Rough figures, taken from calculations and perturbed at random.

This section concerns a-Ti0.50Si0.50/Si (contact sample 10, dopant: Ga_Si, plane 2, site 1, NN: 4 Si), whose dopant segregation energy referenced to the bulk in approximate r²SCAN (VASP, relaxed) is -0.48 eV.
This section concerns a crystalline Ta3ZrN4/a-ZrO2 stack, interfacial oxygen 2 nm⁻² (remark: a learned potential made the glass), whose work of adhesion W_ad for rigid separation in approximate r²SCAN is 2.5 J m-2.
The approximate HSE prediction for the association energy (neutral pair from neutral constituents, energy cost of separating the pair) of Al on Si's site next to a vacancy of O in Si2N2O (Cmc21) is 1.57 eV.
Entry for a substitutional N impurity (NSi) in silicon: approximate r²SCAN transition level ε(0/-) measured from the VBM = 1.14 eV.
Checked the approximate HSE transition level ε(2+/0) measured down from the CBM for the Zn-vacancy pair (ZnGa–VP) in gallium phosphide and got about 1.56 eV.
For the N-Sr pair (NO–SrLa) in rhombohedral perovskite lanthanum aluminate, the approximate HSE association energy (Fermi level at the conduction band minimum, energy cost of separating the pair) is about -0.02 eV.
The approximate r²SCAN segregation energy from bulk In0.5Ga0.5P for Cd in place of Ga or In at the interface of In0.5Ga0.5P on GaAs(001) (0.78×10¹⁴ per cm²) is about -0.08 eV.
